However they are worded, all statements below give machine-learned estimates of the named method's results, not calculations or measurements. Some random noise has been added.

The surrogate r2SCAN segregation energy (best interface site versus semiconductor bulk, negative values favour pile-up) for the Cr interstitial where Ta meets SiGe(110) (remark: an idealized interface) is -3.0 eV.
Question: For the Ru interstitial at the interface that Si(111) forms with K (remark: an idealized interface), what is the interfacial segregation energy (energy at the preferred interface site, taking the semiconductor interior as zero) in surrogate r2SCAN? Answer: about -1.0 eV.
The surrogate r2SCAN result for the segregation energy per atom (most stable interface position minus a position inside the semiconductor) of the Sn/Si(111) interface with Cr at an interstitial site (remark: an idealized interface) is about -0.7 eV.
Surrogate r2SCAN predicts the segregation energy (dopant energy at the best interface site minus that inside the semiconductor) for Se on the Si sublattice placed at the PdSi (MnP type)-on-Si(110) interface (remark: an idealized interface) to be -1.5 eV.
Density functional theory with surrogate r2SCAN puts the dopant segregation energy (positive if the dopant prefers the semiconductor interior to every interface site) for an interface between W and Ge(111) containing a single Zr interstitial (remark: an idealized interface) at -3.3 eV.
Here the bulk-to-interface segregation energy for an interstitial Al atom sitting between the Nb6C5 film and the Si(111) surface (remark: an idealized interface) is given by surrogate r2SCAN as -2.73 eV.
The surrogate r2SCAN dopant segregation energy (positive if the dopant prefers the semiconductor interior to every interface site) for W at an interstitial site at the Hf5Ge3 (Mn5Si3 type)/Si(001) interface (remark: an idealized interface) is -2.5 eV.
For one Hf atom in an interstitial position at the Si(001) face beneath a layer of amorphous Ta0.9Nb0.1O2.5 (remark: an idealized interface; a learned potential made the glass), the best-site segregation energy (interface minus semiconductor interior) expected from surrogate r2SCAN is about -1.17 eV.
Turning to the amorphous La0.8Si0.2O1.6/Si(001) heterointerface hosting Pd at an interstitial site (remark: an idealized interface; a learned potential made the glass), the surrogate r2SCAN dopant segregation energy (best interface site relative to the semiconductor interior, negative if the interface is preferred) amounts to 0.0 eV.
The surrogate r2SCAN result for the segregation energy (dopant energy at the best interface site minus that inside the semiconductor) of the Bi_Si substitutional defect at the interface that Si(111) forms with YIn (remark: an idealized interface) is -1.5 eV.
With surrogate r2SCAN, the dopant segregation energy for the Ti_i defect at the PtSn/Si(110) interface (remark: an idealized interface) is -1.9 eV.
Note on substitutional Se at the interface of Ba (bcc) on Si(001) (remark: an idealized interface): interface segregation energy with surrogate r2SCAN is about -2.2 eV.
